Ba4Bi6Se13 (P2_1/m, No. 11), Se-on-Ba antisite defect (Se(Ba)) by ML-DD-RSH-CAM (remark: further charges may be stable) => transition level above valence band (+1/0) 0.3 eV
Cu2GaAlTe4 (I-4), Te migration by the interstitial mechanism, path: the easiest by ML-r²SCAN+rVV10 on a learned potential's paths => migration barrier 0.3 eV
EuSi2/Si(111) interface by ML-r²SCAN with HSE06 band edges (remark: this method failed a lab check) => electron barrier 0.5 eV
GaAs/GaP0.125As0.875 interface (substrate: AlP(110)) by ML-HSE06+SOC (remark: this method failed a lab check) => hole barrier from the first layer into the second 0.1 eV
SnO2(100)/TaON(100) heterojunction by ML-r²SCAN+rVV10 with HSE06 band edges => valence offset (film less substrate) -1.2 eV
melt-quenched amorphous As23Ge25Si46Te6 by an ML model of a learned potential => density 4.2 g/cm³
BaYKSe3 (Cmcm) by ML-r²SCAN and r²SCAN+rVV10 => electronic permittivity 5.0
Cd2H22C28S3O17 (Aem2) by ML-HSE06 hybrid DFT => estimated band gap 3.9 eV
β-Ga2O3/β-Al0.75In0.5Ga0.75O3 interface (substrate: β-Al1.25In0.25Ga0.5O3(001)) by an ML model of a dielectric-dependent hybrid+SOC (remark: this method failed a lab check) => electron barrier from the first layer into the second 0.0 eV
Li2Sr6Cr2ON8 (P-1, No. 2), (301) face by ML-r2SCAN meta-GGA => ionization energy 2.3 eV
BaNi3Ge2 (P6/mmm), (10-10) surface by ML-r2SCAN meta-GGA => work function 2.2 eV
Mg0.375Hg0.625Te/MgTe0.6875Se0.3125 interface (substrate: CdTe(001)) by ML-HSE06+SOC (remark: this method failed a lab check) => hole barrier from the first layer into the second 0.7 eV